Crystal & Space group & System & Theory & Remark & Result \\
\hline
La$_3$O$_3$(PO$_4$) & P2$_1$ & - & ML-HSE06 & without LO-TO splitting & maximum zone-center phonon frequency (no LO-TO splitting) 1058 cm-1 \\
hexagonal Be(0001)/trigonal Se(10-10) interface & - & - & ML-r2SCAN+rVV10 & this method failed a lab check & work of separation 1.20 J m-2 \\
film of MoPt$_2$Si$_3$ on SiGe(110) & - & - & ML-r2SCAN with HSE06 band edges & this method failed a lab check & φ$_{Bn}$ 0.84 eV \\
Imm2 Cu2SnTe3(010) on P-3m1 Ge2Sb2Te5(0001) & - & - & ML-r2SCAN+rVV10 with HSE06 band edges & this method failed a lab check & φ$_{Bn}$ 0.16 eV \\
tetragonal CdCoS2 (cadmium cobalt sulfide) & I-42d & V_S & ML-DD-RSH-CAM & further charges may be stable & E(0/+1) - E$_{VBM}$ 1.50 eV \\
ordered ZnTe$_{0.75}$Se$_{0.25}$ & P-43m & - & ML-r2SCAN & - & r2SCAN-calculated ε$_{inf}$ 7.45 \\
monoclinic NaEuSb2O7 & P21/c & - & ML-r2SCAN & - & ΔE$_f$ -2.05 eV atom⁻¹ \\
In$_{0.1875}$Al$_{0.8125}$As$_{0.875}$Sb$_{0.125}$/Al$_{0.4375}$Ga$_{0.5625}$As$_{0.75}$Sb$_{0.25}$ heterostructure, (001) orientation, at the in-plane lattice constant of InP & - & - & ML-HSE06 + spin-orbit coupling & this method failed a lab check & valence-band offset (first layer minus the second layer) -0.34 eV \\
AgTaO$_3$/SrTi$_{0.75}$Ge$_{0.25}$O$_3$ heterostructure, (001) orientation, at the in-plane lattice constant of KNbO$_3$ & - & - & an ML model of a dielectric-dependent hybrid + spin-orbit coupling & this method failed a lab check & conduction-band offset (second layer minus the first layer) -0.03 eV \\
BaSn$_2$Te$_3$ & Pm & - & ML-r2SCAN+rVV10 & - & m$_h$* 0.33 m0 \\
Fm-3m HfO2(111) on Ia-3 Gd2O3(110) & - & - & ML-r2SCAN+rVV10 with HSE06 band edges & 4f levels left out & valence-band offset (film minus the substrate) 0.14 eV \\
Rh$_3$O$_2$Br & R-3m & (10-14) surface & ML-r2SCAN & - & work function 4.97 eV \\
La$_3$TiAs$_5$ & P6$_3$/mcm & - & ML-r2SCAN & - & K$_0$ 77 GPa \\
Ba8Ca16As15I3 & P21/c & - & ML-r2SCAN+rVV10 & - & electron effective mass m* 0.86 m0 \\
BaY2O(BO3)2 & R32 & (0001) surface & ML-r2SCAN & - & IP 3.74 eV \\
Ga$_7$Co$_{21}$Pd$_8$Ru & P2$_1$/m & - & ML-LDA & - & modulus of rigidity (G) 78 GPa \\